# Estimates from a network trained on simulations for known or invented materials

Co4Pt4Ga in I4/mmm by ML-r2SCAN, quasi-harmonic to first order => mean linear thermal expansion coefficient at 300 K from r2SCAN 11.5 ×10⁻⁶ K⁻¹
cubic ordered HgTe0.75Se0.25 in P-43m by ML-r2SCAN+rVV10 => αV/3 at 300 K 4.9 ×10⁻⁶ K⁻¹
hexagonal CoZn15 in P-6m2 by ML-r2SCAN meta-GGA => αV/3 at 300 K 21.6 ×10⁻⁶ K⁻¹
Ta4P4S15O5 in C2/c by ML-r2SCAN meta-GGA => αV/3 at 300 K 12.9 ×10⁻⁶ K⁻¹
LaYZr2O7 in Imma by ML-r2SCAN, quasi-harmonic to first order => mean linear thermal expansion coefficient at 300 K from r2SCAN 9.3 ×10⁻⁶ K⁻¹
monoclinic LiCu4Ag3O12 in C2 by ML-r2SCAN, quasi-harmonic to first order => mean linear thermal expansion coefficient at 300 K from r2SCAN 9.9 ×10⁻⁶ K⁻¹
hexagonal Na6SrO4 in P63mc by ML-r2SCAN, quasi-harmonic to first order => mean linear thermal expansion coefficient at 300 K from r2SCAN 21.4 ×10⁻⁶ K⁻¹
Ti3Co2Si3Mo in I4/mmm by ML-r2SCAN, quasi-harmonic to first order => mean linear thermal expansion coefficient at 300 K from r2SCAN 7.7 ×10⁻⁶ K⁻¹
orthorhombic PdZn3 in Pnma by ML-r2SCAN, quasi-harmonic to first order => mean linear thermal expansion coefficient at 300 K from r2SCAN 18.5 ×10⁻⁶ K⁻¹
MgMn2P in Cmcm by ML-r2SCAN, quasi-harmonic to first order => mean linear thermal expansion coefficient at 300 K from r2SCAN 17.6 ×10⁻⁶ K⁻¹
orthorhombic Mg5InSn6 in Pnnm by ML-r2SCAN, quasi-harmonic to first order => mean linear thermal expansion coefficient at 300 K from r2SCAN 21.5 ×10⁻⁶ K⁻¹
Ca2GeS4 in Pbam by ML-r2SCAN+rVV10, quasi-harmonic to first order => mean linear thermal expansion coefficient at 300 K from r2SCAN 15.7 ×10⁻⁶ K⁻¹
triclinic C15H13BrO5S in P-1 by ML-r2SCAN meta-GGA => αV/3 at 300 K 22.0 ×10⁻⁶ K⁻¹
orthorhombic Tb2MgNi2Cd2 in Cmmm by ML-r2SCAN, quasi-harmonic to first order => mean linear thermal expansion coefficient at 300 K from r2SCAN 15.2 ×10⁻⁶ K⁻¹
rhombohedral Ta3In2C2 in R-3m by ML-r2SCAN, quasi-harmonic to first order => mean linear thermal expansion coefficient at 300 K from r2SCAN 7.5 ×10⁻⁶ K⁻¹
orthorhombic CrPN3 in Amm2 by ML-r2SCAN meta-GGA => αV/3 at 300 K 3.2 ×10⁻⁶ K⁻¹
monoclinic vanadium tetraphosphide (VP4) in C2/c by ML-r2SCAN meta-GGA => αV/3 at 300 K 7.5 ×10⁻⁶ K⁻¹
trigonal AuAlTa2S6 in P-31c by ML-r2SCAN+rVV10, quasi-harmonic to first order => mean linear thermal expansion coefficient at 300 K from r2SCAN 12.1 ×10⁻⁶ K⁻¹
FeAsTe in P21/c by ML-r2SCAN, quasi-harmonic to first order => mean linear thermal expansion coefficient at 300 K from r2SCAN 8.8 ×10⁻⁶ K⁻¹
cubic Mo3In in Pm-3n by ML-r2SCAN, quasi-harmonic to first order => mean linear thermal expansion coefficient at 300 K from r2SCAN 6.5 ×10⁻⁶ K⁻¹
AlInFe10B4 in P-3 by ML-r2SCAN meta-GGA => αV/3 at 300 K 10.5 ×10⁻⁶ K⁻¹
cubic Co7RuSi16 in Fm-3m by ML-r2SCAN meta-GGA => αV/3 at 300 K 8.2 ×10⁻⁶ K⁻¹
tetragonal RaCa7O9 in P4/mmm by ML-r2SCAN meta-GGA => αV/3 at 300 K 14.5 ×10⁻⁶ K⁻¹
triclinic ErTa13Pb9O43 in P1 by ML-r2SCAN, quasi-harmonic to first order => mean linear thermal expansion coefficient at 300 K from r2SCAN 4.9 ×10⁻⁶ K⁻¹
LaAsSiO6 in P312 by ML-r2SCAN, quasi-harmonic to first order => mean linear thermal expansion coefficient at 300 K from r2SCAN 3.9 ×10⁻⁶ K⁻¹
orthorhombic SrNi2O3 in Cmmm by ML-r2SCAN meta-GGA => αV/3 at 300 K 11.5 ×10⁻⁶ K⁻¹
tetragonal Rb2VO3 in P-4m2 by ML-r2SCAN, quasi-harmonic to first order => mean linear thermal expansion coefficient at 300 K from r2SCAN 18.6 ×10⁻⁶ K⁻¹
Ca2Hf2ON3 in P3m1 by ML-r2SCAN meta-GGA => αV/3 at 300 K 8.5 ×10⁻⁶ K⁻¹
tetragonal TiNbSb in I4/mmm by ML-r2SCAN+rVV10, quasi-harmonic to first order => mean linear thermal expansion coefficient at 300 K from r2SCAN 7.9 ×10⁻⁶ K⁻¹
Tl4Ga3RuF23 in C2/c by ML-r2SCAN, quasi-harmonic to first order => mean linear thermal expansion coefficient at 300 K from r2SCAN 21.3 ×10⁻⁶ K⁻¹
BaSr3Zr7Pb14O46 in Pbcn by ML-r2SCAN, quasi-harmonic to first order => mean linear thermal expansion coefficient at 300 K from r2SCAN 6.1 ×10⁻⁶ K⁻¹
orthorhombic Li2CaMg6Ir3 in Pnma by ML-r2SCAN, quasi-harmonic to first order => mean linear thermal expansion coefficient at 300 K from r2SCAN 14.3 ×10⁻⁶ K⁻¹